Estimates only: a machine-learned model predicted what each named method would give, and no value below is a calculation or measurement. Some random noise has been added.

For reference, the estimated r2SCAN+rVV10 relaxed separation work (lower of the values for leaving the impurity on the film or on the substrate) for the interface between Cu(111) and paratellurite-type TeO2(101) containing a sheet density of 5.8e14 boron atoms per cm² (remark: this method failed a lab check: a work of adhesion's change between two substrates) is 0.5 J/m².
Estimated relaxed separation work for Cu3Au(111) on fluorite-type CaF2(111) with 1.1e15 atoms/cm² of sulfur between them (remark: this method failed a lab check: a work of adhesion's change between two substrates) (estimated r2SCAN+rVV10): about 0.5 J/m².
Question: For a complex of one vacancy and two In and one Si on adjoining lattice sites in diamond-cubic Ge, what is the cluster binding energy (isolated neutral vacancy and dopants minus the neutral cluster) in estimated HSE06 hybrid DFT? Answer: about 1.8 eV.
The relaxed film-substrate work of separation obtained with estimated r2SCAN meta-GGA for a layer of Pd(111) on a substrate of spinel-type MgAl2O4(001) with 9.2e14 atoms/cm² of titanium sandwiched between them (remark: not checked against measurements) is 1.03 J/m².
In the estimated HSE06 hybrid DFT description of the (Ta_Ge–Cu_Si) defect complex in zinc-blende SiGe (F-43m, ordered alloy structure), the association energy (positive means attraction) for neutral defects is 1.75 eV.
System: an extra aluminum atom between lattice sites at an interface site in the ScNi5 (relaxed from COD 1523295)/SiGe(110) stack (remark: an idealized interface); functional: estimated r2SCAN meta-GGA; solute segregation energy (energy with the dopant at its preferred interface site less that with it in the semiconductor): about -2.7 eV.
Estimated r2SCAN+rVV10 | the CuAu(101)/rutile-type SnO2(101) interface after the addition of oxygen at a coverage of 0.60 ML (remark: this method failed a lab check: a work of adhesion's change between two substrates) | relaxed adhesion energy (work per area to split the interface, minimized over which surface keeps the impurity) | 1.7 J/m²
If you need the pairing energy (isolated defects minus complex) for neutral defects for a defect pair of a Cr interstitial defect and Cd at the B position in zinc blende BN, estimated HSE06 hybrid DFT gives about 4.86 eV.
Q: What is the estimated HSE06 hybrid DFT binding energy of the complex for neutral defects (> 0 is attractive) for Mg on Ge's site next to interstitial W in diamond-cubic Ge (Fd-3m)? A: 2.0 eV.
For a system consisting of an interface holding oxygen at 5.7 atoms per nm² between Ni(001) and HfO2(-111) (baddeleyite type) (remark: this method failed a lab check: a work of adhesion's change between two substrates), the estimated r2SCAN+rVV10 relaxed separation work is 1.6 J/m².
The estimated r2SCAN meta-GGA result for the segregation energy (negative when the best interface site is more stable than a site inside the semiconductor) of the Pt_i defect at the interface of Si(100) with an overlayer of Mo3Ge (remark: an idealized interface) is about -3.55 eV.
For an interface between Tb2O3 and Si(100) containing interstitial nickel (remark: an idealized interface; a learned potential made the glass), we find the estimated r2SCAN meta-GGA dopant segregation energy (best interface site relative to the semiconductor interior, negative if the interface is preferred) to be -0.1 eV.
